Machine-learning estimates, not calculations

| Crystal | Method | Remark | Separation work [J/m^2] |
|---|---|---|---|
| Pa-3 PdSb2(111) on Fd-3m SrPd2(111) | ML-predicted r²SCAN+rVV10 | - | 2.45 |
| I4/mmm Sr2ZnN2(001) on F-43m ZnSe(110) | ML-predicted r²SCAN+rVV10 | - | 0.85 |
| BaPd(010) [Cmcm] on an In6S7(001) [P21/m] substrate | ML-predicted r²SCAN+rVV10 | this method failed a lab check: work of separation | 1.13 |
| TiSe(10-10) [P63/mmc] on an AuZn(100) [Pm-3m] substrate | ML-predicted r²SCAN+rVV10 | - | 1.3 |